Rough figures, taken from calculations and perturbed at random

approximate HSE06 predicts that the S_O-Ti_Hf pair in m-HfO2 has a stabilization energy of the pair in S_O(+2) + Ti_Hf(0) → S_O–Ti_Hf(+2) of 0.63 eV.
approximate HSE06 gives the B_Si-C_Si complex in 3C-SiC a binding energy (positive if they attract) (B_Si(0) + C_Si(0) → B_Si–C_Si(0)) of 0.89 eV.
approximate HSE06 gives a complex of Ga in place of one Si atom and a H interstitial in α-quartz SiO2 a E(0/-2) − E_VBM of 6.57 eV.
approximate HSE06 gives Ca on Al's site next to a vacancy of N in wurtzite AlN a reaction energy gain for Ca_Al(0) + v_N(+2) → Ca_Al–v_N(+2) of 3.35 eV.
approximate HSE06 predicts that the Mg_Zn-Sn_Zn complex in zincite (ZnO) (remark: at or just beyond a band edge in HSE06) has an energy of the +1/0 transition below the conduction band bottom of -0.31 eV.
approximate r2SCAN gives interstitially diffusing Zn [0] in HfSiO4 (space group I41/amd) (zircon-type) a migration enthalpy (along [0 0 1]) of 0.73 eV.
approximate HSE06 gives N on O's site next to Zr on Ga's site in β-Ga2O3 (space group C2/m) a thermodynamic charge transition level (+1/0) from the valence band of 1.94 eV.
approximate HSE06 gives a single F atom replacing O directly beside the O monovacancy in cubic Y2O3 (space group Ia-3) (remark: F_O–v_O(-1) has rearranged away from the named sites) a -1/-2 level, VBM-referenced of 5.26 eV.
approximate HSE06 predicts that an Au_Si substitution paired with a vacant Si site in diamond cubic Si (space group Fd-3m) has a defect-pair binding energy for Au_Si(-1) + v_Si(0) → Au_Si–v_Si(-1) of 3.79 eV.
approximate HSE06 predicts that Cu(i) in the +1 charge state in rutile GeO2 has a migration barrier (along [0 0 1]) of 0.27 eV.
approximate HSE06 predicts that a Mo_In substitution beside Al replacing an In atom in bixbyite In2O3 (space group Ia-3) has a binding energy of the neutral pair of 0.08 eV.
approximate r2SCAN gives the +2 state of diffusing Co interstitials in InGaZnO4 (ordered crystalline, unpaired electrons: 3) a migration barrier (along [0 1 0]) of 0.3 eV.
approximate HSE06 gives silicon replacing a germanium atom next to a missing germanium atom in diamond-cubic Ge (space group Fd-3m) a reaction energy gain for Si_Ge(0) + v_Ge(-3) → Si_Ge–v_Ge(-3) of 0.09 eV.
approximate HSE06 gives the N_O-Sr_Hf pair in HfZrO4 (space group Pc) (an ordered alloy) a pair binding energy (N_O(+2) + Sr_Hf(-2) → N_O–Sr_Hf(0)) of 1.28 eV.
approximate HSE06 gives a vacant N site beside O substituting for N in beta-Si3N4 (remark: the host may rearrange around O_N(0)) a binding energy in the neutral charge state of 2.64 eV.
approximate r2SCAN gives the N_C-V_C pair in TiC (space group Fm-3m) (rock-salt) a hopping barrier for long-range diffusion (in all three dimensions) of 4.08 eV.
approximate r2SCAN gives F migration by the interstitial mechanism in C (space group Fd-3m) (diamond-cubic, charge +1) (remark: The program warned of excitonic_instability at the lowest form or on the highest hop, so an electronic state may not be the lowest; At the highest saddle the closed shell isn't the lowest electronic state; If the spin changes on the way, to 2 unpaired electrons, the barrier in HSE06 could be as low as 4.49 eV) a migration energy (in all three dimensions) of 4.35 eV.
approximate HSE06 gives Al on Ti's site next to La on Sr's site in tetragonal SrTiO3 (space group I4/mcm) (remark: sensitive to the host's soft mode; the perfect host can distort, which the reference lacks) a ε(+2/0) above the valence band maximum of 0.16 eV.
approximate HSE06 predicts that a single Zn atom replacing Al and the Ge_Al substitutional defect side by side in α-Al2O3 (remark: some electrons of Ge_Al–Zn_Al(-4) may be the host's own; Ge_Al–Zn_Al(-4) may not be converged; some electrons of Ge_Al(-3) may be the host's own) has a binding energy of the complex formed via Ge_Al(-3) + Zn_Al(-1) → Ge_Al–Zn_Al(-4) of -1.22 eV.
approximate HSE06 gives the nearest-neighbour configuration of Nb on the Zr sublattice and Sc substituting for Zr in monoclinic ZrO2 (space group P21/c) a binding energy (positive if they attract) (Nb_Zr(+1) + Sc_Zr(0) → Nb_Zr–Sc_Zr(+1)) of 0.22 eV.
approximate r2SCAN gives F in interstitial configuration carrying total charge -1 in TiO2 (rutile) (remark: In r2SCAN a form with the displaced host atom further from the guest, or the host further rearranged, lies up to 0.2 eV below the lowest compact form) a migration barrier (along [0 0 1]) of 0.49 eV.
approximate HSE06 gives an In_Ga substitution beside gallium in place of one arsenic atom in zinc-blende GaAs an association energy for Ga_As(0) + In_Ga(0) → Ga_As–In_Ga(0) of 0.02 eV.
approximate HSE06 gives the 1NN complex of the Si-on-Al substitution with the O monovacancy in rhombohedral LaAlO3 a thermodynamic +2/+1 level above the valence band of 3.53 eV.
approximate HSE06 gives a K_Sn substitution next to a missing oxygen atom in α-SnO (remark: at or just beyond a band edge in HSE06) a transition level below conduction band (+1/-1) of -0.69 eV.
approximate r2SCAN gives Ta_int carrying total charge +2 in zircon, ZrSiO4 (unpaired electrons: 1) a migration barrier (along [0 0 1]) of 0.13 eV.
approximate HSE06 predicts that Hf atom at an interstitial site, q = +1 in ZnTe (zinc-blende, unpaired electrons: 3) (remark: The search reached its limit of time before it had tried every likely hop, so a lower path is likelier than usual; If the spin changes on the way, to 1 unpaired electrons, the barrier in r2SCAN could be as low as 0.99 eV) has a migration energy (in all three dimensions) of 1.72 eV.
approximate r2SCAN gives Co on interstitial sites, q = 0 in cuprite Cu2O (unpaired electrons: 3) (remark: The search reached its limit of time before it had tried every likely hop, so a lower path is likelier than usual; Not every hop of the path was converged in the final supercell) a migration barrier (in all three dimensions) of 0.88 eV.
approximate HSE06 gives the Al_Zn-H_i complex in zinc-blende ZnS a reaction energy gain for Al_Zn(+1) + H_i(+1) → Al_Zn–H_i(+2) of -0.15 eV.
approximate HSE06 predicts that the Mn_Ga-Li_i complex in wurtzite GaN has a binding energy for E_F pinned at the conduction band's bottom of 0.72 eV.
approximate HSE06 gives Cl on S's site next to F on S's site in 2H-MoS2 (space group P63/mmc) a reaction energy gain for Cl_S(0) + F_S(-1) → Cl_S–F_S(-1) of 0.33 eV.
approximate r2SCAN predicts that K(i) in the +1 charge state in BAs (zinc-blende) has a migration barrier (in all three dimensions) of 1.25 eV.
approximate r2SCAN gives vacancy-mediated palladium diffusion in Cu (space group Fm-3m) (fcc, on Cu's site, paired with a vacancy of Cu) a kinetic barrier to long-range diffusion (in all three dimensions) of 0.99 eV.